Surrogate-model predictions

Within ML-predicted HSE, a La-for-Hf substitution complexed with an interstitial Co atom (La_Hf–Co_i) in m-HfO2 (remark: shallow levels aren't counted) is found to have a charge-state transition level (0/+) referenced to the VBM of 3 eV.
Li on Al's site next to Zr on Al's site in α-Al2O3 in R-3c was studied in ML-predicted HSE (remark: shallow levels aren't counted), where its charge-state transition level (+/2+) referenced to the VBM equals 0.27 eV.
Within ML-estimated HSE, As on Y's site next to a vacancy of Y in cubic Y2O3 in Ia-3 (remark: shallow levels aren't counted) is found to have a charge-state transition level (-/2+) referenced to the VBM of 1.48 eV.
Within estimated HSE, F on O's site next to interstitial Mn in monoclinic ZrO2 in P21/c (remark: shallow levels aren't counted) is found to have a charge-state transition level (+/2+) referenced to the VBM of 3.24 eV.
Within estimated HSE, a Be-for-Si substitution complexed with an interstitial Na atom (Be_Si–Na_i) in low quartz (SiO2) (remark: shallow levels aren't counted) is found to have a charge-state transition level (0/+) referenced to the VBM of 0.91 eV.
An Al-for-B substitution complexed with a Sc-for-B substitution (Al_B–Sc_B) in hexagonal BN was studied in ML-HSE (remark: shallow levels aren't counted), where its charge-state transition level (2-/-) referenced to the VBM equals 4.86 eV.
A Se-for-O substitution complexed with an O vacancy (Se_O–V_O) in rutile SnO2 was studied in ML-HSE (remark: shallow levels aren't counted), where its charge-state transition level (0/2+) referenced to the VBM equals 2.52 eV.
A Re-for-W substitution complexed with an interstitial Na atom (Re_W–Na_i) in 2H-WSe2 was studied in ML-HSE (remark: shallow levels aren't counted), where its charge-state transition level (0/+) referenced to the VBM equals 0.94 eV.
An As-for-Ga substitution complexed with a S-for-O substitution (As_Ga–S_O) in β-Ga2O3 in C2/m, #12 was studied in estimated HSE (remark: shallow levels aren't counted), where its charge-state transition level (0/2+) referenced to the VBM equals 2.83 eV.
Within ML-estimated HSE, W on Ga's site next to interstitial Be in wurtzite GaN in P63mc (remark: shallow levels aren't counted) is found to have a charge-state transition level (2+/3+) referenced to the VBM of 1.64 eV.
A P-for-Ge substitution complexed with an interstitial Be atom (P_Ge–Be_i) in argutite (GeO2) was studied in ML-HSE (remark: shallow levels aren't counted), where its charge-state transition level (+/3+) referenced to the VBM equals 2.3 eV.
Interstitial Ni next to interstitial Zn in ZnTe in F-43m was studied in ML-estimated HSE (remark: shallow levels aren't counted), where its charge-state transition level (0/2+) referenced to the VBM equals 1.26 eV.
Within ML-estimated HSE, a substitutional Pd atom complexed with an interstitial C atom (Pd_Si–C_i) in Si (remark: shallow levels aren't counted) is found to have a charge-state transition level (0/+) referenced to the VBM of 0.18 eV.
Within surrogate HSE, a Zn-for-Ga substitution complexed with an interstitial Ni atom (Zn_Ga–Ni_i) in GaAs (remark: shallow levels aren't counted) is found to have a charge-state transition level (-/0) referenced to the VBM of 0.57 eV.
Within ML-estimated HSE, Fe on Zn's site next to Zr on Zn's site in zinc-blende ZnS in F-43m (remark: shallow levels aren't counted) is found to have a charge-state transition level (+/2+) referenced to the VBM of 2.23 eV.
A Ca-for-Al substitution complexed with an interstitial K atom (Ca_Al–K_i) in AlN was studied in surrogate HSE (remark: shallow levels aren't counted), where its charge-state transition level (0/+) referenced to the VBM equals 0.68 eV.